ML-r2SCAN+rVV10 predicts that monoclinic Ca<sub>5</sub>N<sub>3</sub> (space group C2/c) has a CIE L* of 54.3.
ML-r²SCAN predicts that tetragonal Pd<sub>2</sub>TaF (space group P4/mmm) has a CIE L* of 75.0.
ML-r²SCAN gives rhombohedral Y₂MnCo₂ (space group R3m, #160) a CIE L* of 78.6.
ML-r²SCAN predicts that PtPdGaAl (space group P4mm) has a CIE L* of 74.5.
ML-r²SCAN predicts that MnCoNi6 (space group Fm-3m) has a CIE L* of 83.7.
ML-r²SCAN predicts that orthorhombic TaHf<sub>3</sub>O (space group Pmn2<sub>1</sub>) has a CIE L* of 77.6.
ML-r²SCAN predicts that SeAu2Zn (space group Fm-3m) has a CIE L* of 78.2.
ML-r²SCAN predicts that LaHfGa (space group P4/nmm) has a CIE L* of 77.3.
ML-r²SCAN predicts that tetragonal Ti<sub>2</sub>CuGe<sub>2</sub>Pt (space group I4/mmm) has a CIE L* of 76.5.
ML-r²SCAN gives La2Y2CuSn8 (space group Pmm2) a CIE L* of 78.8.
ML-r²SCAN predicts that cubic InLa<sub>12</sub>Si<sub>6</sub> (space group Im-3) has a CIE L* of 78.6.
ML-r²SCAN gives hexagonal ZnZr<sub>2</sub>Ge<sub>3</sub> (space group P6<sub>3</sub>/mmc) a CIE L* of 78.2.